amorphous SiZrON (23.8 at.% Si, 11.7 at.% Zr, 51.6 at.% O and 12.9 at.% N) by ML-r2SCAN (remark: a learned potential made the glass) → static dielectric constant 9.2
amorphous indium zinc tin aluminum oxide (Zn/(In+Zn+Sn+Al) = 0.3, Sn/(In+Zn+Sn+Al) = 0.16, Al/(In+Zn+Sn+Al) = 0.08) by ML-r2SCAN (remark: a learned potential made the glass) → static dielectric constant 14.8
amorphous Se-Ge-Te (23 at.% Ge and 14 at.% Te, balance Se) by ML-r2SCAN (remark: a learned potential made the glass) → static dielectric constant 9.8
amorphous In45Ga20Si20Zn15 oxide by ML-r2SCAN (remark: a learned potential made the glass) → static dielectric constant 12.0
amorphous Zn59Pd41 oxide by ML-r2SCAN (remark: a learned potential made the glass) → static dielectric constant 14.6
amorphous Li52Si25La23 oxide by ML-r2SCAN (remark: a learned potential made the glass) → static dielectric constant 12.3
amorphous silicon lanthanum calcium oxide (La/(Si+La+Ca) = 0.26, Ca/(Si+La+Ca) = 0.04) by ML-r2SCAN (remark: a learned potential made the glass) → static dielectric constant 8.9
amorphous tellurium aluminum oxide (Te0.86Al0.14O1.93) by ML-r2SCAN (remark: a learned potential made the glass) → static dielectric constant 19.1
amorphous Al52Mn32Si16 oxide by ML-r2SCAN (remark: a learned potential made the glass) → static dielectric constant 8.7
amorphous Ge31Te37Se32 by ML-r2SCAN (remark: a learned potential made the glass) → static dielectric constant 16.0
amorphous zirconium niobium aluminum magnesium oxide (Nb/(Zr+Nb+Al+Mg) = 0.36, Al/(Zr+Nb+Al+Mg) = 0.18, Mg/(Zr+Nb+Al+Mg) = 0.08) by ML-r2SCAN (remark: a learned potential made the glass) → static dielectric constant 19.7
amorphous CaSiYON (23 at.% Ca, 16.5 at.% Si, 6.4 at.% Y, 30.8 at.% O and 23.2 at.% N) by ML-r2SCAN (remark: a learned potential made the glass) → static dielectric constant 13.5
amorphous TiON (37.5 at.% Ti, 37.5 at.% O and 25 at.% N) by ML-r2SCAN (remark: a learned potential made the glass) → static dielectric constant 36.5
amorphous Zr52Sr33La15 oxynitride with 50% N by ML-r2SCAN (remark: a learned potential made the glass) → static dielectric constant 21.5
amorphous Hf57B20P14Cu9 oxide by ML-r2SCAN (remark: a learned potential made the glass) → static dielectric constant 12.3
amorphous Nb-Zr-N-Al (24 at.% Zr, 19 at.% N and 13 at.% Al, balance Nb, mass density 2.586 g cm⁻³) by ML-r2SCAN (remark: a learned potential made the glass) → static dielectric constant 17.6